Q: What does ML-r²SCAN with HSE06 band edges give for a tellurium-for-arsenic substitution in cubic GaAl3As4 [No. 215] (remark: further charges may be stable)?
A: The transition level above valence band (+1/0) is 1.90 eV.

Q: What does ML-r2SCAN give for monoclinic C13H16O5 [No. 5] (at 300 K)?
A: The isotopically pure lattice thermal conductivity is 1.45 W/(m K).

Q: What does ML-r2SCAN give for Y2Pd3AuZn4 [P-4m2]?
A: The energy of formation is -0.64 eV per atom.

Q: What does ML-r2SCAN give for hexagonal Ti3BeAs5 [No. 189]?
A: The resistivity at 300 K is 46.5 μΩ cm.

Task: estimate the ML-r2SCAN result for amorphous Si0.59Y0.24Al0.17O1.24N0.37 (remark: a learned potential made the glass).
Answer: static dielectric constant 9.2

Q: What does ML-HSE06 + SOC give for ZnTe/AlP0.5Sb0.5, (001) orientation, at the in-plane lattice constant of GaAs (remark: this method failed a lab check)?
A: The hole barrier from the first layer into the second is 0.23 eV.

Q: What does ML-r²SCAN+rVV10 give for the (101) facet of tetragonal Ra2Sb [No. 129]?
A: The work function is 2.24 eV.

Q: What does ML-r2SCAN give for hexagonal Zr6Nb2Sn4Ru3 [No. 189]?
A: The plasma frequency is 2.53 eV.

Task: estimate the ML-r2SCAN result for the (11-20) facet of rhombohedral MnCr4N4 [No. 160].
Answer: work function 4.27 eV

Q: What does ML-r2SCAN give for Nd3Bi5O8I8 [Cmm2]?
A: The electronic permittivity by r2SCAN is 5.93.

Task: estimate the ML-r2SCAN result for trigonal LuAcNpO6 [No. 163].
Answer: mean electron mass 25.5 electron masses

Q: What does ML-r²SCAN with HSE06 band edges give for Sc3CoC4 on AlGaN2(0001) (remark: this method failed a lab check)?
A: The electron barrier is 0.95 eV.

Q: What does ML-r2SCAN give for largely disordered SrTl on a-Al2O3 (remark: a learned potential made the glass)?
A: The unrelaxed work of separation is 2.27 J/m².

Q: What does ML-r²SCAN+rVV10 give for amorphous La64Hf23Ti13 oxide (remark: a learned potential made the glass)?
A: The Young's modulus is 94 GPa.

Task: estimate the ML-HSE06 + SOC result for AlSb/Hg0.1875Zn0.5Mg0.3125S0.1875Te0.8125 on AlSb(001) (remark: this method failed a lab check).
Answer: electron barrier from the first layer into the second -0.55 eV

Task: estimate the ML-r2SCAN result for a Ti2Ga3 contact on Si(110).
Answer: interface energy 0.67 J/m²

Task: estimate the ML-r2SCAN result for orthorhombic Rh6In5Al [No. 65].
Answer: energy of formation -0.60 eV per atom

Q: What does ML-r2SCAN give for tetragonal Nb2Pt2GaSb [No. 122]?
A: The bulk modulus is 173 GPa.

Task: estimate the ML-r2SCAN result for monoclinic calcium pyroantimonate (Ca2Sb2O7) [No. 12].
Answer: static permittivity 8.8

Task: estimate the ML-r2SCAN result for triclinic La2Te4SO14 [No. 2].
Answer: predicted band gap 3.98 eV

Task: estimate the ML-r2SCAN result for LaThSiO4N [P21/c].
Answer: mean electron mass 7.8 electron masses

Task: estimate the ML-r2SCAN result for monoclinic Y2Ce4O11 [No. 14].
Answer: bulk modulus 164 GPa

Task: estimate the ML-r2SCAN result for a neutral vacant magnesium site in cubic Ba4MgIr [No. 216] (Mg-rich).
Answer: defect formation energy 0.45 eV

Q: What does ML-r²SCAN+rVV10 give for amorphous In87Hf10Ag3 oxide (remark: a learned potential made the glass)?
A: The Young's modulus is 110 GPa.

Q: What does ML-HSE06 give for Mn5SiO8 [I-4m2]?
A: The predicted band gap is 1.81 eV.

Task: estimate the ML-r2SCAN result for monoclinic Zr9Cu4Mo2Se3O6 [No. 15] (remark: without LO-TO splitting).
Answer: top optical phonon 522 cm⁻¹

Task: estimate the ML-r2SCAN result for monoclinic SrPtAl [No. 13] (remark: without LO-TO splitting).
Answer: top optical phonon 333 cm⁻¹

Q: What does ML-r²SCAN+rVV10 give for a hexagonal NbAu2(10-10)/cubic CoGa(110) stack (remark: this method failed a lab check)?
A: The work of separation is 4.05 J/m².

Q: What does ML-r2SCAN give for SiO2/HfO2 (amorphous, oxide dipole layer with Y/Zr = 75/25) (remark: a learned potential made the glass; this method failed a lab check; the HfO2 is largely crystalline)?
A: The threshold shift is -0.307 V.

Q: What does ML-r²SCAN with HSE06 band edges give for a tellurium-for-fluorine substitution in tetragonal SrCa3Zn4F16 [No. 119] (in the growth that favours it most) (remark: further charges may be stable)?
A: The formation energy with Fermi level in mid gap is 2.83 eV.

Q: What does ML-r²SCAN+rVV10 give for TiO2-terminated cubic perovskite-structured SrTiO3(001) with an Al3Sc(111) overlayer (remark: this method failed a lab check)?
A: The work of separation is 1.53 J/m².

Q: What does ML-HSE06 give for tetragonal MgPt2O5 [No. 136]?
A: The energy of formation is -1.08 eV per atom.